Wherever a method is named below, the value is a machine-learned estimate of what it would give, not a calculation or measurement. Some random noise has been added.

Turning to the Al–Be complex (Al_i–Be_W) in 2H-tungsten diselenide (P6_3/mmc), the ML-predicted hybrid DFT (HSE06) complex binding energy (neutral pair from neutral constituents, energy released on pairing) amounts to about 2.59 eV.
Turning to Ni on Ga's site next to interstitial Zn in zinc-blende GaAs (F-43m), the ML-predicted hybrid DFT (HSE06) E_bind (neutral pair from neutral constituents, positive means attraction) amounts to about 1.41 eV.
This section concerns the Hf_Al-Co_i associate in theta-aluminium oxide, whose pair binding energy for neutral pair from neutral constituents (positive means attraction) in ML-predicted hybrid DFT (HSE06) is 1.1 eV.
The table lists the ML-predicted hybrid DFT (HSE06) binding energy of the complex for neutral pair from neutral constituents (energy cost of separating the pair) for an Al interstitial complexed with a Pd interstitial in 2H-MoS₂ as 0.7 eV.
The table lists the ML-predicted hybrid DFT (HSE06) binding energy (positive if they attract) (between neutral defects) for the B_i–As_Cd center in zinc-blende CdTe as 2.5 eV.
Turning to a defect pair of P replacing O and an interstitial N atom in indium gallium zinc oxide (InGaZnO<sub>4</sub>) (P2/m, an ordered alloy), the ML-predicted hybrid DFT (HSE06) binding energy (neutral defects, > 0 is attractive) amounts to about 2.8 eV.
According to ML-predicted hybrid DFT (HSE06), the pairing energy (> 0 is attractive) for neutral pair from neutral constituents for vanadium on the Zn site neighboring interstitial Au in OZn equals 1.1 eV.
Based on ML-predicted hybrid DFT (HSE06), the neutral binding energy (referenced to the two isolated neutral defects, positive if pairing is favoured) for the nearest-neighbour pair of lithium on the W sublattice and oxygen on the S sublattice in monolayer WS₂ is estimated at 0.7 eV.
